Estimates for ideal, clean interfaces

Ni(001) on ZrO2(001) (tetragonal zirconia structure) by ML-estimated r2SCAN+rVV10 (remark: this method failed a lab check: a work of adhesion's change between two substrates) -> work of separation 1.7 J m⁻²
Fm-3m YPo(100) on Pm-3n Nb3Au(110) by ML-estimated r2SCAN+rVV10 -> work of separation 2 J m⁻²
Fm-3m YPo(100) on I4/mmm Y2BiO2(101) by ML-estimated r2SCAN+rVV10 -> work of separation 0.7 J m⁻²
cubic TiRe(100) deposited on cubic PtAl(100) by ML-estimated r2SCAN+rVV10 -> work of separation 4.1 J m⁻²